Predictions of a model fitted to DFT for possibly hypothetical materials:

With ML-r2SCAN meta-GGA, we obtain for glassy WIrPt (atomic ratio W:Ir:Pt = 66:29:5) (remark: a learned potential made the glass) an E_form of 0.1 eV per atom.
Calculations on Zn(0001) on Ni2Si(101) (Co2Si structure) with ML-r2SCAN+rVV10 (remark: this method failed a lab check) yield an ideal work of separation (W_sep) of 2.4 J m⁻².
With ML-r2SCAN meta-GGA, we obtain for the (10-10) facet of trigonal RbTa2N3 (rubidium tantalum nitride) (P-3m1, no. 164) an electron work function of 2.3 eV.
With ML-r2SCAN+rVV10 with HSE06 band edges, we obtain for a film of Os (0001) on ZrO2 (001) (tetragonal zirconia structure) an n-type SBH of 1.8 eV.
With ML-r2SCAN meta-GGA, we obtain for the (01-11) facet of trigonal BaGe2 (barium germanide) (P-3m1, no. 164) an electron work function of 3.3 eV.
With ML-r2SCAN+rVV10 with HSE06 band edges, we obtain for a FeRh (100)/Ca2AsI (10-14) stack, coincidence cell 3 (remark: this method failed a lab check) an n-type SBH of 0.7 eV.
Calculations on the (211) facet of tetragonal BaCa2Ga2N4 (barium calcium gallium nitride) (P4/m, no. 83) with ML-r2SCAN meta-GGA yield an ionization potential of 2.8 eV.
Calculations on monoclinic CaY2S2Se2 (111) (P2/m, no. 10) (from the bulk band edges) with ML-r2SCAN+rVV10 yield an ionization potential of 5.5 eV.
With ML-r2SCAN with HSE06 band edges, we obtain for Li on Cd's site in CdGeP2 (I-42d) (remark: further charges may be stable) a (0/-1) defect level above the top of the valence band of 0.0 eV.
With ML-r2SCAN with hybrid band edges, we obtain for the a-Tm0.8Mg0.2O1.4–single-layer MoSe2 interface (remark: a learned potential made the glass; this method failed a lab check; 4f levels left out) a conduction-band offset ΔE_c (Tm0.8Mg0.2O1.4 relative to MoSe2) of 2.9 eV.
Calculations on the (0001) surface of BaTiF6 (R-3) (from the bulk band edges) with ML-HSE06 hybrid DFT yield an ionization potential of 11.0 eV.
Calculations on the interface between CoSr and a-HfSiO4, interfacial oxygen 4.5 nm⁻² with ML-r2SCAN meta-GGA (remark: a learned potential made the glass; this method failed a lab check) yield an effective gate work function φ_m,eff of 3.7 eV.
Calculations on H in the Al matrix (T = 750 K) with ML-r2SCAN meta-GGA yield a GB segregation free energy of -0.2 eV.
Calculations on a stack of two NiI2 monolayers with ML-r2SCAN+rVV10 (remark: this method failed a lab check) yield an interfacial work of separation of 0.23 J m⁻².
Calculations on orthorhombic AgBeInO4 (silver beryllium indium oxide) (Cmme, no. 67) with ML-r2SCAN+rVV10 yield an estimated E_gap of 0.8 eV.
With ML-r2SCAN on a learned potential's paths, we obtain for interstitial cobalt (Co_i) diffusion in orthorhombic AgCoP (silver cobalt phosphide) (Pnma, no. 62) (path: the easiest) a migration barrier E_m of 0.9 eV.
Calculations on Sr–B–P–O glass (27.6 at.% Sr, 9.5 at.% B, 6 at.% P and 56.9 at.% O) with ML-r2SCAN with HSE06's shift (remark: a learned potential made the glass; this method failed a lab check) yield an estimated optical gap E_opt from Tauc extrapolation of 5.3 eV.
Calculations on the (100) surface of Ga3AlAs4 (P-43m) (from the bulk band edges) with ML-HSE06 hybrid DFT yield an ionization potential of 5.1 eV.
With ML-r2SCAN+rVV10, we obtain for tetragonal Ba8ZrCuN3 (barium zirconium copper nitride) (P-42m, no. 111) an estimated E_gap of 0.0 eV.
Calculations on monoclinic Sb2InLaTe4 (P2/m, no. 10) with ML-r2SCAN+rVV10 yield a compression modulus of 39 GPa.
With ML-r2SCAN+rVV10, we obtain for a stack of two Mn(OH)2 monolayers (remark: this method failed a lab check) an interfacial work of separation of 0.57 J m⁻².
With ML-r2SCAN meta-GGA, we obtain for SrC2O2N2 (Cc) a compression modulus of 59 GPa.
Calculations on the interface between crystalline Pd and a-Al2O3 with ML-r2SCAN meta-GGA (remark: a learned potential made the glass) yield a W_sep (unrelaxed) of 1.0 J m⁻².
Calculations on In0.875Ga0.125As/In0.375Al0.625As0.875Sb0.125 on In0.875Al0.125As(001) with ML-HSE06 with spin–orbit coupling (remark: this method failed a lab check) yield a valence-band offset (In0.875Ga0.125As minus In0.375Al0.625As0.875Sb0.125) of 0.1 eV.
With ML-r2SCAN+rVV10 with HSE06 band edges, we obtain for Bi4Si3O12 (110) on HfGeTe4 (010) a valence-band offset (Bi4Si3O12 minus HfGeTe4) of -2.7 eV.
With ML-r2SCAN+rVV10, we obtain for trigonal ZnHg3PdSe7 (zinc mercury palladium selenide) (P3m1, no. 156) a G of 12 GPa.
With ML-r2SCAN+rVV10, we obtain for the (110) facet of cubic Sr2YRuO6 (strontium yttrium ruthenium oxide) (Fm-3m, no. 225) (from the bulk band edges) an ionization potential of 5.3 eV.
Calculations on tetragonal Y4Sc3N8 (yttrium scandium nitride) (I4/mmm, no. 139) with ML-r2SCAN meta-GGA yield a G of 91 GPa.
Calculations on Bi–Nb–O glass (21.5 at.% Bi, 13.2 at.% Nb and 65.3 at.% O) with ML-r2SCAN+rVV10 (remark: a learned potential made the glass) yield a modulus of elasticity of 55 GPa.
Calculations on W–Mg–Y–O–N glass (18.3 at.% W, 8.2 at.% Mg, 5 at.% Y, 64.4 at.% O and 4.1 at.% N) with ML-r2SCAN+rVV10 (remark: a learned potential made the glass) yield a volumetric mass density of 5.8 g cm⁻³.
With an ML model of the study of a defect (r2SCAN+rVV10, against HSE06's band edges), we obtain for selenium-site sulfur (SSe) in monoclinic SrSeBr (C2/m, no. 12) (remark: further charges may be stable) a defect formation energy E_f (E_F at midgap, most favorable chemical potentials) of 0.4 eV.
With ML-r2SCAN+rVV10 with HSE06 band edges, we obtain for K3P (10-10) on HfO2 (010) (Pbca) a valence-band offset (K3P minus HfO2) of 4.3 eV.